Estimated by a model fitted to DFT

Q: What does ML-HSE give for the Be_i-Se_Si associate in diamond cubic Si (Fd-3m, no. 227) (remark: shallow levels aren't counted)?
A: The charge-state transition level (+/0) under the CBM is 0.32 eV.

Q: What does ML-HSE give for the S_C-P_C associate in 3C-SiC (remark: shallow levels aren't counted)?
A: The charge-state transition level (3+/2+) under the CBM is 0.34 eV.